Surrogate-model predictions

[ML-DFT-r2SCAN] cubic C (Fd-3m, cubic), V_C-mediated La_C diffusion, diamond-cubic, q=-1: migration barrier = 9.62 eV